Neural-network predictions for materials that may not exist (not simulated directly):

Calculations on amorphous Al58La37Ge5 oxide with ML-DFT (r2SCAN) (remark: a learned potential made the glass) yield a static relative permittivity ε_r of 14.6.
Calculations on Se51Sb35Ga14 glass with ML-DFT (r2SCAN) (remark: a learned potential made the glass) yield a static relative permittivity ε_r of 25.0.
With ML-DFT (r2SCAN), we obtain for Al2O3-WO3-HfO2 glass (molar ratio 27.4:54.8:17.8) (remark: a learned potential made the glass) a static relative permittivity ε_r of 9.1.
With ML-DFT (r2SCAN), we obtain for TeO2-Bi2O3-La2O3-WO3 glass (molar ratio 58.7:22:11.3:8) (remark: a learned potential made the glass) a static relative permittivity ε_r of 21.4.
With ML-DFT (r2SCAN), we obtain for Al2O3-GeO2-Ta2O5 glass (molar ratio 30.5:47.3:22.1) (remark: a learned potential made the glass) a static relative permittivity ε_r of 9.9.
With ML-DFT (r2SCAN), we obtain for SiO2-B2O3-ZnO-P2O5 glass (molar ratio 69.3:9.1:17:4.5) (remark: a learned potential made the glass) a static relative permittivity ε_r of 4.57.
Calculations on melt-quenched amorphous Si0.9La0.08Al0.02O0.433N1.011 with ML-DFT (r2SCAN) (remark: a learned potential made the glass) yield a static relative permittivity ε_r of 9.2.
With ML-DFT (r2SCAN), we obtain for amorphous Ta50La50 oxide (remark: a learned potential made the glass) a static relative permittivity ε_r of 21.1.